Output of a DFT surrogate for possibly hypothetical materials (not first-principles results).

Calculations on CuNiBiSe3 (P212121) with ML-r2SCAN+rVV10 yield a direction-averaged phonon thermal conductivity of the isotopically pure crystal at 300 K from the Boltzmann transport equation with r2SCAN of 1.57 W/m·K.